# Surrogate-model predictions for known or invented materials

Crystal & Space group & Case & Functional & Remark & Result \\
\hline
a-Ge–Si–S (26 at.% Ge, 11 at.% Si and 63 at.% S) & - & - & ML-r2SCAN+D3 & a learned potential made the glass & formation energy per atom -0.38 eV/atom \\
orthorhombic SrDy$_2$Ir$_2$ & Immm, no. 71 & (0 0 1)-oriented surface & ML-r2SCAN & - & specific surface energy 0.83 J/m² \\
amorphous SiO2/HfO2 with an oxide layer of 50% Ho and 50% Lu & - & - & ML-r2SCAN & a learned potential made the glass; this method failed a lab check; the HfO2 is largely crystalline & V$_{th}$ shift -0.287 V \\
a-ZrBSiGeO$_x$ (Zr:B:Si:Ge = 39:25:21:15) & - & - & ML-r2SCAN with HSE06's shift & a learned potential made the glass; this method failed a lab check & estimated Tauc gap 5.55 eV \\
TiO$_2$(101) (I4$_1$/amd)/rhombohedral NiCl$_2$(0001) & - & - & ML-r2SCAN+rVV10 with HSE06 band edges & - & VBO (film relative to the substrate) -0.39 eV \\
monoclinic Ca$_4$Ti$_2$As$_3$P$_2$ & P2/m, no. 10 & - & ML-r2SCAN & - & plasma frequency 1.51 eV \\
amorphous SiO$_2$/HfO$_2$ with a mixed-oxide dipole layer (75% Ti, 25% La) & - & - & ML-r2SCAN & a learned potential made the glass; this method failed a lab check; the HfO2 is largely crystalline & V$_{th}$ shift -0.219 V \\
cubic K$_2$Cu$_6$Te$_4$PtAu & F-43m, no. 216 & neutral vacancy on the K sublattice (V$_{\mathrm{K}}$), K-rich & ML-r2SCAN & - & ΔE$_f$ 1.85 eV \\